Estimated by a model fitted to DFT

formula, theory, remark, interface separation energy [J m-2]
ZnGa2S4(100)/B6O(01-12), surrogate r²SCAN+rVV10, -, 1.74
P-4m2 InGaSb2(001) [zincblende (100)] on F-43m ZnTe(100), surrogate r²SCAN+rVV10, -, 0.87
Im-3m Li(110) on Pm-3m NdB6(111), surrogate r²SCAN+rVV10, -, 1.48
CuAu3(111)/AlGaN2(100) [wurtzite (11-20)], surrogate r²SCAN+rVV10, this method failed a lab check: work of separation, 1.61
Pm-3m NbO(100) on Pm-3m SmRh(111), surrogate r²SCAN+rVV10, -, 3.54
PtGe(101)/Nb2B3(010), surrogate r²SCAN+rVV10, -, 3.77
Cmcm BaCu4S3(010) on Fm-3m BaO(100), surrogate r²SCAN+rVV10, -, 0.75
LuIr2(110)/WB2(0001), surrogate r²SCAN+rVV10, -, 5.43
Sr2PdO3(001)/cubic CdS(110), surrogate r²SCAN+rVV10, -, 0.73
Y5Si3(10-10)/LaMg2(110), surrogate r²SCAN+rVV10, -, 2.37
P213 RhSi(100) on P6/mmm SrPd5(0001), surrogate r²SCAN+rVV10, -, 3.43
Yb(111)/Bi2Ru2O7(111), surrogate r²SCAN+rVV10, -, 3.84